| Formula | Symmetry | Method | Interband ε2 (1 eV) |
|---|---|---|---|
| Lu4IrCd | F-43m | ML-r2SCAN meta-GGA | 36.8 |
| ZrRu7Sn2 | I4/mmm | ML-r2SCAN meta-GGA | 52.5 |
| Al3In3Sb2 | P1 | ML-r2SCAN meta-GGA | 71 |
| Ge3Pu3LiTe2 | P-62m | ML-r2SCAN meta-GGA | 19.2 |
| Pd8PtGe2 | C2/m | ML-r2SCAN meta-GGA | 43.6 |
| Ir9InAl2 | P4/mmm | ML-r2SCAN meta-GGA | 47.2 |
| Y5ZnCu4Ge3Au3 | Cm | ML-r2SCAN meta-GGA | 25.3 |
| La5Cu5Ga2 | C2/m | ML-r2SCAN meta-GGA | 42.8 |
| LaCu2Zn5 | P-1 | ML-r2SCAN meta-GGA | 47.4 |
| La2Hf4InSn3 | P-4m2 | ML-r2SCAN meta-GGA | 26.5 |
| YTi5N4 | C2/m | ML-r2SCAN meta-GGA | 30.0 |
| Ca2Pd6BiS | C2/m | ML-r2SCAN+rVV10 | 25.1 |
| HfSi4Zn | F-43m | ML-r2SCAN meta-GGA | 36.9 |
| La2Pt2ZnAl3 | P-3m1 | ML-r2SCAN meta-GGA | 32.2 |
| Ca2Au | Fm-3m | ML-r2SCAN+rVV10 | 24.2 |
| Li4PtMg7 | P-3m1 | ML-r2SCAN meta-GGA | 24.2 |